Within ML-DD-RSH-CAM, Va_O in NbVO5 (P21/c) (remark: further charges may be stable) is found to have a transition level above valence band (+1/0) of 4.43 eV.